Machine-learning estimates, not calculations

## Ce(001) on VSi2(0001) (C40 structure)
surrogate r2SCAN+rVV10 results
remark: this method has passed no lab check, and failed one on pairs that react
ideal work of separation: 2.97 J/m2

## Ti-terminated TiB2(0001) (aluminium diboride structure) covered by Ag(001)
surrogate r2SCAN+rVV10 results
remark: this method has passed no lab check, and failed one on pairs that react
ideal work of separation: 3.33 J/m2

## IrO2(110) on an InTe(110) substrate
surrogate r2SCAN+rVV10 results
ideal work of separation: 1.81 J/m2

## P6/mmm MgB2(10-11) on R-3m KDyS2(10-14)
surrogate r2SCAN+rVV10 results
remark: this method failed a lab check: work of separation
ideal work of separation: 0.98 J/m2

## AlN(0001)A on a ZnO(0001)B substrate
surrogate r2SCAN+rVV10 results
ideal work of separation: 4.56 J/m2

## F-43m ZnTe(110) on Pnma SrZnO2(001)
surrogate r2SCAN+rVV10 results
ideal work of separation: 1.17 J/m2

## Ir3Si(001) on a PrMg(100) substrate
surrogate r2SCAN+rVV10 results
ideal work of separation: 4.25 J/m2

## YbIn(110) on an Ir3Si(101) substrate
surrogate r2SCAN+rVV10 results
ideal work of separation: 3.45 J/m2

## WC-terminated W2C(110) (ζ-Fe2N structure) covered by CuZn(110)
surrogate r2SCAN+rVV10 results
remark: this method has passed no lab check, and failed one on pairs that react
ideal work of separation: 3.2 J/m2

## NbP(001) on an InP(110) substrate
surrogate r2SCAN+rVV10 results
remark: this method failed a lab check: work of separation
ideal work of separation: 2.78 J/m2

## ZrS(001) on a HfB2(11-20) substrate
surrogate r2SCAN+rVV10 results
ideal work of separation: 2.37 J/m2

## CuS2(100) on a PdSe2(001) substrate
surrogate r2SCAN+rVV10 results
remark: this method failed a lab check: work of separation
ideal work of separation: 0.44 J/m2